Properties predicted by machine learning for possibly hypothetical materials (not calculations)

Calculations on crystalline Au3Ti on amorphous Al2O3 with 2 O/nm² between them with ML-r²SCAN (remark: a learned potential made the glass; this method failed a lab check) yield a gate electrode EWF of 4.82 eV.
With ML-r²SCAN, we obtain for the crystalline Hf₃NbC₄–a-Al₂O₃ interface (remark: a learned potential made the glass; this method failed a lab check) a gate electrode EWF of 4.07 eV.
Calculations on the In₃Re–a-HfO₂ interface, interfacial oxygen 2 nm⁻² with ML-r²SCAN (remark: a learned potential made the glass; this method failed a lab check) yield a gate electrode EWF of 4.33 eV.
Calculations on the crystalline BaWC₂–a-ZrO₂ interface with ML-r²SCAN (remark: a learned potential made the glass; this method failed a lab check) yield a gate electrode EWF of 3.65 eV.
Calculations on the Au₃La–a-Al₂O₃ interface with ML-r²SCAN (remark: a learned potential made the glass; this method failed a lab check) yield a gate electrode EWF of 3.77 eV.
With ML-r²SCAN, we obtain for the GaNi–a-ZrO₂ interface (remark: a learned potential made the glass; this method failed a lab check) a gate electrode EWF of 4.06 eV.
Calculations on crystalline MoZr on amorphous HfO2 with ML-r²SCAN (remark: a learned potential made the glass; this method failed a lab check) yield a gate electrode EWF of 3.64 eV.
With ML-r²SCAN, we obtain for the FeSi₃–a-SiO₂ interface (remark: a learned potential made the glass; this method failed a lab check) a gate electrode EWF of 4.34 eV.